The following values are all machine-learning estimates of the named functional's results, rather than calculations or measurements. Some random noise has been added.

Note that the estimated HSE06 binding energy Eb (neutral defects, positive = bound) for an Au–Ni defect pair (Auᵢ–Ni_Ga) in gallium nitride is about 2.9 eV.
The interfacial segregation energy (energy at the preferred interface site, taking the semiconductor interior as zero) for an interstitial Al atom located at the Ge(100)/Zr boundary (remark: an idealized interface), according to estimated r2SCAN, is -3.20 eV.
The estimated r2SCAN functional places the interface segregation energy (referenced to the dopant inside the semiconductor, negative if the best interface site attracts it) for the Ge-on-Si substitution at the interface between Pt₂Si and Si(111) (remark: an idealized interface) at 0.54 eV.
Property: work of separation (relaxed separated slabs minus the joined interface, per unit area, with the impurity on its preferred side); system: the Ni(001)/rock salt-type SrO(001) interface with O at 0.33 monolayer coverage (remark: not checked against measurements); estimated r2SCAN value: 0.3 J/m².
With exchange and correlation described by estimated HSE06, the binding energy (positive if they attract) (between neutral defects) for the carbon-barium pair (CGe–BaGe) in α-Ge is 1.3 eV.
The estimated HSE06 number for the total binding energy of the vacancy-centred SeGa2V cluster in α-germanium (remark: all defects neutral) is 3.7 eV.
